Crystal, Symmetry, Functional, Largest phonon frequency in the Brillouin zone [1/cm]
ZnMgSe2, Cm, ML-DFT-r2SCAN, 331
PuSn2Br, Cmcm, ML-r²SCAN+rVV10, 162
Rb2KHoH6, P21/c, ML-DFT-r2SCAN, 1319
Sr2Ni2SbP3O14, P-1, ML-r²SCAN+U, 1180
KYP2O7, P21, ML-DFT-r2SCAN, 1242
MgTe2O6, Pmn21, ML-r²SCAN+U, 817
SrSnSb2As2O11, Cm, ML-DFT-r2SCAN, 899
Rb2Al2O(PO4)2, P-1, ML-DFT-r2SCAN, 1247
Ag4GeO4, P42/n, ML-DFT-r2SCAN, 751
Pr3ZnIn2Au3, P-62m, ML-DFT-r2SCAN, 158
MgLa2GeO6, Pca21, ML-DFT-r2SCAN, 752
Ni(ClH3)2C2O4, C2/c, ML-r²SCAN+U+rVV10, 3568
Ca2MgSbAs, Cmc21, ML-r²SCAN+rVV10, 316
Si6BC3N5, P63/mmc, ML-DFT-r2SCAN, 1447
Ca3AgSbO6, R-3c, ML-DFT-r2SCAN, 676
LaMoO4Cl, C2/m, ML-DFT-r2SCAN, 992
Zn2SrWO6, R3, ML-r²SCAN+U, 835
MnFeGe2O6, C2/c, ML-r²SCAN+U, 862
RbCdVCl6, C2, ML-r²SCAN+U+rVV10, 334
Tl2Pt2O7, Fd-3m, ML-DFT-r2SCAN, 706
Ca3Ge4P6, P21/m, ML-DFT-r2SCAN, 394
Bi4O3(AlO3)2, P21/c, ML-DFT-r2SCAN, 866
C3H5CsGe2O5, Pnnm, ML-r²SCAN+rVV10, 3085
Ca3MgCoO6, C2/c, ML-r²SCAN+U, 664